Estimates for ideal, clean interfaces

Formula, Theory, Remark, Ideal work of separation (W_sep) [J m⁻²]
orthorhombic YGe (001)/L12 HfIr3 (100) interface, estimated r2SCAN+rVV10, -, 4.1
tetragonal BaZrN2 (001)/tetragonal BaTiO3 (100) interface, estimated r2SCAN+rVV10, -, 2.9
hexagonal LaCu2 (10-10)/β-Mo2N (101) interface, estimated r2SCAN+rVV10, -, 4
ZrSi2-type HfGe2 (010)/orthorhombic W2C (010) interface, estimated r2SCAN+rVV10, -, 3.8
hexagonal Cr2AlC (0001)/fcc Pb (111) interface, estimated r2SCAN+rVV10, -, 2.8
AlB2-type YSi2 (10-10)/skutterudite IrAs3 (110) interface, estimated r2SCAN+rVV10, this method failed a lab check: work of separation, 2
tetragonal BaSe3 (101)/cubic Li2Se (111) interface, estimated r2SCAN+rVV10, -, 0.4
α-W (110)/cubic LiBr (100) interface, estimated r2SCAN+rVV10, this method failed a lab check: work of separation, 0.4
tetragonal AlInP2 (112) [zincblende (110)]/cubic Li2Te (110) interface, estimated r2SCAN+rVV10, -, 0.5
Im-3m Ta(100) on P63/mmc BaAgP(10-10), estimated r2SCAN+rVV10, this method failed a lab check: work of separation, 1.7
orthorhombic SrSn (111)/MAX-phase Ti2AlN (0001) interface, estimated r2SCAN+rVV10, -, 2.5
tetragonal VNi3 (001)/cubic Rb2PtCl6 (111) interface, estimated r2SCAN+rVV10, this method failed a lab check: work of separation, 1.3